A machine-learned model estimated all of the following values to approximate the stated functional; they are not calculations or measurements. Some random noise has been added.

For substitutional As on the Si site at the Ni5Ga3/Si(111) interface (remark: an idealized interface), the interfacial dopant segregation energy expected from estimated r2SCAN is -0.4 eV.
Question: For zircon-type ScPO4(100) covered first with 6.1 atoms of H per square nanometre and then with Rh(001) (remark: this method failed a lab check: a work of adhesion's change between two substrates), what is the relaxed separation work (lower of the values for leaving the impurity on the film or on the substrate) in estimated r2SCAN+rVV10? Answer: 0.6 J/m².
For the interface between Au(001) and CrB-type VB(111) containing Mn at an areal density of 5.7 nm^-2 (remark: this method has passed no lab check, and failed one on pairs that react), estimated r2SCAN+rVV10 gives the relaxed work of separation (impurity left on the energetically preferred surface) as about 3.7 J/m2.
The pair binding energy (neutral charge states, negative if unbound) that estimated HSE06 assigns to the nearest-neighbour pair of the O_Se substitutional defect and P occupying one Se site in monolayer WSe2 is 0.60 eV.
For an overlayer of Sb(0001) on Mo-ended Mo3Si(001) (A15 structure) with an amount of Si equivalent to 1.83 ML at the buried interface (remark: not checked against measurements), the interfacial work of separation at the estimated r2SCAN level of theory is about 0.3 J/m².
